Estimated by a model fitted to DFT

We ran ML-estimated r2SCAN on the -1 state of I on the Si site paired with a Si vacancy in SiC (3C) and found that its activation energy for migration is 4.53 eV.

We ran ML-HSE06 on the Cl_N-V_N pair in cubic BN and found that its complex binding energy with E_F at the conduction band's bottom is 2.78 eV.

We ran ML-r2SCAN on diffusing Sb interstitials with charge +3 in ZrO2 (monoclinic) and found that its kinetic barrier to long-range diffusion is 2.41 eV.

When the W_Ga substitutional defect and Cd occupying one Ga site on neighbouring sites in hexagonal GaN is calculated with ML-HSE06, the complex binding energy for total charge +2 is 1.47 eV.

When a nearest-neighbor pair of interstitial Cr and a Mg atom occupying an Al site in θ-Al2O3 is calculated with surrogate HSE06 (remark: shallow levels aren't counted), the ε(0/-1) referenced to the valence band edge is 5.46 eV.

When one K atom in an interstitial position and F at a site normally held by O side by side in HfO2 (Pca21) is calculated with surrogate HSE06, the binding energy for all-neutral constituents is 1.01 eV.

We ran ML-estimated r2SCAN on niobium migration by the vacancy mechanism in ZnO (P63mc) (wurtzite, on Zn's site, paired with a vacancy of Zn, charge 0) and found that its activation energy for migration is 1.58 eV.

When a pair made of interstitial vanadium and a La substitutional on Ga in GaInO4Zn (P2/m, #10) (ordered arrangement of the alloy atoms) is calculated with ML-HSE06, the pairing energy (> 0 is attractive) for La_{Ga}^{0} + vanadium_{i}^{3+} → (La_{Ga}-vanadium_{i})^{3+} is 0.24 eV.

We ran ML-predicted HSE06 on Ge on Hf's site next to Si on Hf's site in zircon-type HfSiO4 (remark: shallow levels aren't counted) and found that its thermodynamic 0/-2 level above the valence band is 4.73 eV.

We ran ML-HSE06 on the Mg-on-Ge substitution and Y substituting for Ge side by side in α-quartz GeO2 (remark: shallow levels aren't counted) and found that its thermodynamic charge transition level (0/-1) from the valence band is 2.35 eV.

When an Au_Ge substitution paired with a F atom at an interstitial site in diamond-cubic Ge is calculated with ML-HSE06, the binding energy (positive if they attract) (Fermi level at mid-gap) is 0.29 eV.

When a potassium atom occupying a scandium site next to silicon substituting for oxygen in bixbyite Sc2O3 is calculated with ML-HSE06 (remark: shallow levels aren't counted), the transition level above valence band (-3/-4) is 4.67 eV.

We ran estimated HSE06 on one I atom in place of a host O atom and Si on the O sublattice on neighbouring sites in bixbyite In2O3 (remark: shallow levels aren't counted) and found that its charge transition level (+5/+3) below the conduction band minimum is 1.14 eV.

We ran ML-predicted DFT-r2SCAN on vanadium migration by the interstitial mechanism in Ga2O3 (C2/m) (β-phase, charge +5) and found that its migration barrier is 1.14 eV.

When carbon on the silicon site next to tin at a silicon site in β-Si3N4 is calculated with surrogate HSE06, the binding energy with pair and constituents neutral is 0.45 eV.

We ran estimated HSE06 on Li on Si's site next to Nb on Si's site in α-quartz SiO2 (remark: shallow levels aren't counted) and found that its -2/-3 thermodynamic level (from VBM) is 7.44 eV.

When aluminum on the hafnium site paired with an As_Hf substitution in HfZrO4 (Pc) (an ordered alloy) is calculated with estimated HSE06, the pair binding energy for a Fermi level at the host's own trapped hole's level is 0.45 eV.

We ran estimated HSE06 on Sc migration by the vacancy mechanism in GaSb (F-43m) (zinc-blende, on Ga's site, paired with a vacancy of Ga, charge +3) and found that its energy barrier for diffusion (excluding formation) is 1.72 eV.

When the Cd_Si-O_N pair in orthorhombic Si2N2O is calculated with ML-predicted HSE06, the binding energy evaluated at mid-gap is 3.01 eV.

When C_O + V_O complex [-2] in BeO (P63mc) (wurtzite) is calculated with surrogate r2SCAN, the migration enthalpy is 5.3 eV.

We ran estimated HSE06 on a nearest-neighbor pair of Te replacing a N atom and Li on the Al site in w-AlN (remark: shallow levels aren't counted) and found that its +1/0 ionization level above the VBM is 1.91 eV.

We ran ML-predicted HSE06 on N at a site normally held by O paired with one Ca atom in place of a host Cu atom at nearest-neighbour distance in cuprite Cu2O and found that its charge-neutral pair binding energy is 2.19 eV.

When the nearest-neighbour configuration of Zn substituting for Si and substitutional Al on the Si site in Si-I is calculated with ML-HSE06 (remark: shallow levels aren't counted), the ε(0/-1) − E_V is 0.28 eV.

When titanium at an aluminum site next to the aluminum vacancy in zinc-blende AlAs (F-43m) is calculated with estimated HSE06 (remark: shallow levels aren't counted), the transition level for -1/-2 relative to the VBM is 1.03 eV.

When the Ga_Ti-Mn_i pair in rutile TiO2 (P42/mnm) is calculated with surrogate HSE06 (remark: shallow levels aren't counted), the energy of the +3/+2 transition above the valence band top is 1.26 eV.